Predictions of a model fitted to DFT for materials that may not exist (not simulated directly):

Task: estimate the ML-r²SCAN+rVV10 with HSE06 band edges result for P21/m V2O5(001) on Fm-3m AgCl(100).
Answer: conduction offset (film less substrate) -1.7 eV

Task: estimate the ML-r²SCAN+rVV10 with HSE06 band edges result for a BeO (10-10)/InP (110) stack.
Answer: conduction offset (film less substrate) 5.1 eV

Task: estimate the ML-r²SCAN+rVV10 with HSE06 band edges result for a TiO₂ (100) (P4₂/mnm)/K₂S (110) stack.
Answer: conduction offset (film less substrate) -1.6 eV

Task: estimate the ML-r²SCAN+rVV10 with HSE06 band edges result for a Nb₂O₅ (100)/Se (10-10) stack.
Answer: conduction offset (film less substrate) -0.3 eV

Q: What does ML-r²SCAN+rVV10 with HSE06 band edges give for I4/mmm Ca4As2O(001) on Pnma MgB4(101)?
A: The conduction offset (film less substrate) is -0.2 eV.

Q: What does ML-r²SCAN+rVV10 with HSE06 band edges give for P-4m2 HgCdTe2(001) [zincblende (100)] on I4/mmm Ba2ZrO4(001)?
A: The conduction offset (film less substrate) is -2.6 eV.

Q: What does ML-r²SCAN+rVV10 with HSE06 band edges give for a SiGe (110)/PbS (110) stack?
A: The conduction offset (film less substrate) is 1.1 eV.

Q: What does ML-r²SCAN+rVV10 with HSE06 band edges give for a cubic GaN (110)/Rh₂S₃ (100) stack?
A: The conduction offset (film less substrate) is 0.7 eV.

Task: estimate the ML-r²SCAN+rVV10 with HSE06 band edges result for a Li₃PO₄ (100)/CaPtF₆ (01-12) stack.
Answer: conduction offset (film less substrate) 4.1 eV

Q: What does ML-r²SCAN+rVV10 with HSE06 band edges give for R-3m B(10-11) on Cm AlGa3N4(010) [wurtzite (11-20)]?
A: The conduction offset (film less substrate) is 0.7 eV.

Q: What does ML-r²SCAN+rVV10 with HSE06 band edges give for a ThCu₂P₂ (0001)/tetragonal ZrS₂ (100) stack, lattice match 2?
A: The conduction offset (film less substrate) is 0.0 eV.

Q: What does ML-r²SCAN+rVV10 with HSE06 band edges give for Cmc21 Bi2GeO5(110) on Fm-3m Rb2Te(110), fit 2?
A: The conduction offset (film less substrate) is -0.8 eV.

Task: estimate the ML-r²SCAN+rVV10 with HSE06 band edges result for an AgScSe₂ (10-12)/SnO₂ (100) stack.
Answer: conduction offset (film less substrate) 1.6 eV

Task: estimate the ML-r²SCAN+rVV10 with HSE06 band edges result for a ZnP₂ (001)/CaBr₂ (100) stack.
Answer: conduction offset (film less substrate) -1.5 eV

Task: estimate the ML-r²SCAN+rVV10 with HSE06 band edges result for a MgMoO₄ (010)/AgBr (110) stack.
Answer: conduction offset (film less substrate) 1.1 eV

Task: estimate the ML-r²SCAN+rVV10 with HSE06 band edges result for a SrH₂ (011)/Si (111) stack.
Answer: conduction offset (film less substrate) 1.1 eV